Predictions of a model fitted to DFT for real and hypothetical materials (not simulated directly)

Formula & Symmetry & Method & Remark & d ln M/d ln V \\
\hline
Dy$_3$Co$_2$Ni$_3$P & #160 & ML-DFT (r2SCAN) & 4f moments left out & 1.40 \\
TbMn2O5 & Pbam & ML-r2SCAN+U & 4f moments left out & 0.29 \\